ML estimates (not calculations).

triclinic AgGaIBr3 (P1, triclinic); ML-r2SCAN+rVV10; heat of formation -0.7 eV/atom
orthorhombic SrGd2O4(001) with a trigonal Ta2C(01-11) overlayer; ML-r2SCAN+rVV10 with HSE06 band edges (remark: this method failed a lab check; 4f levels left out); barrier height ΦBn 1.4 eV
triclinic Co5O2(PO4)2 (P-1, triclinic); ML-HSE06 hybrid DFT; ε∞ 3.4
HfTiSbAs (P63mc); ML-r2SCAN meta-GGA; predicted energy gap 0.0 eV
tetragonal ZnSiP2 (I-42d, tetragonal); ML-HSEsol; ε∞ 9
PtTe2/SnSe2 monolayer contact; ML-r2SCAN+rVV10; work of separation without relaxation 0.3 J/m²
trigonal RbMnFeI6 (P312, trigonal); ML-HSE06 hybrid DFT; predicted energy gap 1.4 eV
Mn2ZnCu5Pd12 (Cm); ML-r2SCAN meta-GGA; plasma frequency ωp 3.8 eV